Estimated by a model fitted to DFT

Formula  Method  Remark  Result
RhSi (110) grown on La2TiO5 (100)  surrogate r2SCAN+rVV10  this method failed a lab check: work of separation  separation work 1.61 J/m^2
Cu3TaS4 (110) grown on cubic ZnS (110)  surrogate r2SCAN+rVV10  -  separation work 0.81 J/m^2
Ra (110) grown on CuCrO2 (11-20)  surrogate r2SCAN+rVV10  this method failed a lab check: work of separation  separation work 1.85 J/m^2
Fm-3m Rh(100) on I41/amd YSi2(001)  surrogate r2SCAN+rVV10  -  separation work 4.94 J/m^2
VTc (111) grown on t-ZrO2 (100)  surrogate r2SCAN+rVV10  this method failed a lab check: work of separation  separation work 2.54 J/m^2
Rh(111) on SnO2(101) (rutile structure)  surrogate r2SCAN+rVV10  this method failed a lab check: a work of adhesion's change between two substrates  ideal work of separation (W_sep) 2.02 J/m^2
Ti3AlC (111) grown on Au (110)  surrogate r2SCAN+rVV10  -  separation work 3.67 J/m^2
Cmcm NbB(111) on Imm2 SrSi6N8(100)  surrogate r2SCAN+rVV10  this method failed a lab check: work of separation  separation work 2.77 J/m^2
YSi (001) grown on Sr (10-11)  surrogate r2SCAN+rVV10  -  separation work 1.26 J/m^2
TmMg (100) grown on HfW2 (100)  surrogate r2SCAN+rVV10  -  separation work 3.98 J/m^2
Fm-3m Ir(100) on P63/mmc ZrNi3(10-10)  surrogate r2SCAN+rVV10  -  separation work 5.64 J/m^2
MoSi2 (110) grown on LaMg (110)  surrogate r2SCAN+rVV10  -  separation work 2.62 J/m^2
Al(001) on MoN-ended MoN(11−20) (δ-MoN structure)  surrogate r2SCAN+rVV10  this method has passed no lab check, and failed one on pairs that react  ideal work of separation (W_sep) 3.31 J/m^2
Hf (0001)/VN (001) (rock salt structure)  surrogate r2SCAN+rVV10  this method has passed no lab check, and failed one on pairs that react  ideal work of separation (W_sep) 3.77 J/m^2
Bi (0001) grown on LuRh2 (111)  surrogate r2SCAN+rVV10  -  separation work 1.68 J/m^2
PtSi (101) grown on Rh (111)  surrogate r2SCAN+rVV10  -  separation work 3.77 J/m^2
Fd-3m HfMo2(100) on Im-3m Ta(100)  surrogate r2SCAN+rVV10  -  separation work 5.23 J/m^2
Cmmm BiTi8O7(010) on P4/nmm LaCuOS(101)  surrogate r2SCAN+rVV10  this method failed a lab check: work of separation  separation work 1.4 J/m^2
Nb3Pt (100) grown on LiI (100)  surrogate r2SCAN+rVV10  this method failed a lab check: work of separation  separation work 0.89 J/m^2
PtGe2 (110) grown on AgBr (100)  surrogate r2SCAN+rVV10  this method failed a lab check: work of separation  separation work 0.76 J/m^2
SnS (100) grown on V2O5 (001)  surrogate r2SCAN+rVV10  -  separation work 0.48 J/m^2
V2GaC (0001) grown on MgB7 (001)  surrogate r2SCAN+rVV10  this method failed a lab check: work of separation  separation work 3.87 J/m^2
TaB (010) grown on BeSe (100)  surrogate r2SCAN+rVV10  this method failed a lab check: work of separation  separation work 2.58 J/m^2
BaSnO3 (110) grown on HfS3 (001)  surrogate r2SCAN+rVV10  -  separation work 0.33 J/m^2
ThSe2 (101) grown on cubic CdSe (110)  surrogate r2SCAN+rVV10  -  separation work 0.53 J/m^2
TiAl3 (001) grown on Cu2S (101)  surrogate r2SCAN+rVV10  this method failed a lab check: work of separation  separation work 2.6 J/m^2
HfTe2 (0001) grown on Sr3P2O8 (0001)  surrogate r2SCAN+rVV10  this method failed a lab check: work of separation  separation work 0.29 J/m^2
NbSe2 (0001) grown on Ni2Si (100)  surrogate r2SCAN+rVV10  -  separation work 1.7 J/m^2
TiTe2 (0001) grown on ScRh3 (100)  surrogate r2SCAN+rVV10  -  separation work 1.9 J/m^2
Fm-3m Al(110) on I-43d Cu15Si4(110)  surrogate r2SCAN+rVV10  -  separation work 2.94 J/m^2
WC (11-20) grown on K2Te (110)  surrogate r2SCAN+rVV10  this method failed a lab check: work of separation  separation work 1.14 J/m^2
Cu2HgSiTe4 (001) grown on KPrS2 (10-14)  surrogate r2SCAN+rVV10  -  separation work 0.55 J/m^2